Estimates from a network trained on simulations:

ML-r²SCAN with HSE06's shift gives amorphous Sb0.4S0.39As0.15Se0.06 (remark: a learned potential made the glass; this method failed a lab check) an estimated Tauc-plot optical bandgap of 1.11 eV.
ML-r²SCAN predicts that a neutral oxygen vacancy (VO) in CaBiTiO5 (calcium bismuth titanium oxide) in P21/c, monoclinic (O-rich chemical potentials) has an E_form of 0.64 eV.
ML-HSE predicts that Sn on Ta's site in Ba6SnTa4O18 in R-3m (remark: further charges may be stable) has a (0/-) defect level above the top of the valence band of 0.53 eV.
ML-r²SCAN+rVV10 with HSE06 band edges predicts that a mercury vacancy (VHg) in MgTl2Hg2Se6 (magnesium thallium mercury selenide) in P63/mmc, hexagonal (defect formation energy minimized over growth conditions) (remark: further charges may be stable) has a defect formation energy at mid-gap of 1.09 eV.
ML-r²SCAN predicts that crystalline VN deposited on SiO2 (remark: a learned potential made the glass) has an unrelaxed work of separation of 0.75 J/m².
ML-r²SCANh gives ZrNbO4 in P-1 a high-frequency dielectric constant ε∞ of 6.28.
ML-r²SCAN with HSE06 band edges predicts that an arsenic substitutional on sulfur (AsS) in RbGaS3 (rubidium gallium sulfide) in P21/c, monoclinic (remark: further charges may be stable) has a (0/-) defect level above the top of the valence band of 1.44 eV.
ML-r²SCAN+rVV10 predicts that a (-111)-oriented surface of FrRb2Dy3Se6 (francium rubidium dysprosium selenide) in P1, triclinic (remark: 4f levels left out) has an ionization potential of 4.49 eV.
ML-r²SCAN+rVV10 with HSE06 band edges predicts that the tetragonal Cu2ZnSnSe4 (001)/orthorhombic AgCu2PS4 (010) interface has a barrier height for holes going from Cu2ZnSnSe4 to AgCu2PS4 of 0.84 eV.
ML-HSE06 + spin-orbit coupling predicts that the AlxGa1−xAs (x = 0.75)–GaAs1−xPx (x = 0.0625) heterointerface on GaAs(001) (remark: this method failed a lab check) has a barrier height for electrons going from Al0.75Ga0.25As to GaAs0.9375P0.0625 of -0.19 eV.
an ML model of a dielectric-dependent hybrid + spin-orbit coupling predicts that the PbSnO3–KTaO3 heterointerface on BaSnO3(001) (remark: this method failed a lab check) has a barrier height for holes going from PbSnO3 to KTaO3 of 0.34 eV.
an ML model of a dielectric-dependent hybrid + spin-orbit coupling gives the SrZrxHf1−xO3 (x = 0.25)–BiScO3 heterointerface on PbHfO3(001) (remark: this method failed a lab check) a barrier height for electrons going from SrZr0.25Hf0.75O3 to BiScO3 of -1.62 eV.
ML-HSE06 + spin-orbit coupling gives the In0.125Al0.375Ga0.5As–Hg0.125Mg0.875S0.5625Se0.4375 heterointerface on InP(110) (remark: this method failed a lab check) a barrier height for electrons going from In0.125Al0.375Ga0.5As to Hg0.125Mg0.875S0.5625Se0.4375 of 0.12 eV.
ML-r²SCAN+rVV10 gives the Co (10-10)/1L SnO contact an unrelaxed work of separation W_sep of 1.62 J/m².
ML-r²SCAN gives NaHfPa6PPb6O26 in R3m, rhombohedral a me* of 9.1 m_e.
ML-r²SCAN+rVV10 gives C24H46Br2P2Au in P-1 a me* of 4.9 m_e.
ML-r²SCAN gives amorphous Ni0.79Mo0.12B0.09 (ρ = 2.814 g/cm³) (remark: a learned potential made the glass) a total dielectric constant (electronic + ionic) of 17.0.
ML-r²SCAN predicts that Ni in Ta at 600 K has a grain boundary segregation free energy of -1.31 eV.
ML-r²SCAN predicts that ZnCo2Te3Se4S2 in P2/m, monoclinic has an estimated bandgap energy of 0.00 eV.
an ML model of a dielectric-dependent hybrid + spin-orbit coupling predicts that KTaO3/LaScO3 on SrZrO3(001) (remark: this method failed a lab check) has a barrier height for electrons going from KTaO3 to LaScO3 of 2.43 eV.
ML-r²SCAN gives Lu2Th(CN2)5 in Pmmm, orthorhombic (remark: without LO-TO splitting) a top zone-centre optical mode of 2349 1/cm.
ML-r²SCAN+rVV10 with HSE06 band edges gives P-3m1 Pr2O3(01-11) on Pbam Bi2Al4O9(100) (remark: 4f levels left out) a barrier height for holes going from Pr2O3 to Bi2Al4O9 of -0.19 eV.
ML-r²SCAN+U predicts that MnIn2CrO6 (manganese indium chromium oxide) in P1, triclinic has an effective mass (holes) of 3.5 m_e.
ML-r²SCAN gives a (010)-oriented surface of Zn-Ni-Rh compound ZnNi2Rh in Cmcm, orthorhombic a surface energy γ of 1.90 J/m².